formula & space group & theory & smallest eigenvalue of the unscreened plasma frequency tensor [eV] \\
\hline
Pd$_5$VNi$_6$ & Immm & ML-r2SCAN meta-GGA & 3.56 \\
MgZrGe & P4/nmm & ML-r2SCAN meta-GGA & 1.96 \\
RuBa$_2$Ge$_7$ & P$\bar{4}$m2 & ML-r2SCAN meta-GGA & 1.83 \\
CoAuAg & I4mm & ML-r2SCAN meta-GGA & 5.42 \\
LaSbP$_2$ & Cm & ML-r2SCAN meta-GGA & 0.83 \\
ZnFe$_4$SbN$_2$ & P$\bar{6}$m2 & ML-r2SCAN meta-GGA & 1.71 \\
SrPdBi2 & Cmcm & ML-r2SCAN+rVV10 & 2.46 \\
Pt$_2$YSrSi$_2$ & P4/mmm & ML-r2SCAN meta-GGA & 2.66 \\
LaRhPd2C & C2/m & ML-r2SCAN meta-GGA & 2.60 \\
Bi$_2$SnNa$_3$ & C222 & ML-r2SCAN+rVV10 & 1.26 \\
Ru$_2$PtNi$_3$Y$_2$ & P3m1 & ML-r2SCAN meta-GGA & 2.18 \\
ZnPd$_2$MnN & P4/mmm & ML-r2SCAN meta-GGA & 2.73 \\
YNiPdSnAs & P4/nmm & ML-r2SCAN meta-GGA & 3.56 \\
Mn3Cu14Ni7As4P2 & I4/mmm & ML-r2SCAN meta-GGA & 2.47 \\
PtCu$_2$Ti & Cmcm & ML-r2SCAN meta-GGA & 2.68 \\
In$_4$Li$_3$MgSr$_2$ & P$\bar{4}$m2 & ML-r2SCAN meta-GGA & 4.02 \\